At the ML-r2SCAN+rVV10 level, C12H22Br6O10 (space group P-1) shows an electron band mass of 5.9 m0.

At the ML-r2SCAN+rVV10 level, C6H7K2NO9S (space group P-1) shows an electron band mass of 13.8 m0.

At the ML-r2SCAN+rVV10 level, Er3ScS6 (space group P2_1/m) shows an electron band mass of 0.76 m0.

At the ML-r2SCAN meta-GGA level, InTe3SeO9F7 (space group P-1) shows an electron band mass of 2.14 m0.

According to ML-r2SCAN+rVV10, Sr2SnSe3 (space group Immm) has an electron band mass of 0.225 m0.

At the ML-r2SCAN+U level, Nd2Hf2O7 (neodymium hafnate) (space group I4_1/a) shows an electron band mass of 0.89 m0.

According to ML-r2SCAN+rVV10, OsN3F2 (space group P-1) has an electron band mass of 8.1 m0.

According to ML-r2SCAN meta-GGA, RbInH2VO4F3 (space group C2/c) has an electron band mass of 11.0 m0.

At the ML-r2SCAN meta-GGA level, La3YSn4O14 (space group R-3m) shows an electron band mass of 0.39 m0.

According to ML-r2SCAN meta-GGA, HgP2 (space group I2_12_12_1) has an electron band mass of 0.257 m0.

At the ML-r2SCAN+rVV10 level, Ba2Zr3Br4N4 (space group R-3) shows an electron band mass of 1.18 m0.

According to ML-r2SCAN+U, LiCrSi2O6 pyroxene (space group C2/c) has an electron band mass of 6.5 m0.

According to ML-r2SCAN+rVV10, SnH6N2OSF2 (space group P-1) has an electron band mass of 0.84 m0.

At the ML-r2SCAN+U level, Zn3VO4(AsO4) (space group C2/m) shows an electron band mass of 3.3 m0.

At the ML-r2SCAN+U+rVV10 level, NH4WCl6 (space group C2/c) shows an electron band mass of 4.1 m0.

According to ML-r2SCAN meta-GGA, Li2Zn3Si2 (space group R3m) has an electron band mass of 0.29 m0.

At the ML-r2SCAN meta-GGA level, LaPa7O19 (space group C2/m) shows an electron band mass of 8.1 m0.

According to ML-r2SCAN meta-GGA, SiGdGaO4 (space group Cmcm) has an electron band mass of 1.44 m0.

According to ML-r2SCAN+U, ZnMnP2O7 (space group P-1) has an electron band mass of 0.48 m0.

According to ML-r2SCAN+U, Ba2CrSbO6 (space group Fm-3m) has an electron band mass of 0.44 m0.

According to ML-r2SCAN meta-GGA, La2MgSeOF4 (space group C2/c) has an electron band mass of 3.7 m0.

According to ML-r2SCAN+rVV10, Sr2Y2IrS4F8 (space group P-1) has an electron band mass of 6.7 m0.

At the ML-r2SCAN+rVV10 level, Ba6HfTe4S6 (space group P-3) shows an electron band mass of 0.62 m0.

According to ML-r2SCAN+rVV10, C17H11N5O2 (space group P-1) has an electron band mass of 6.9 m0.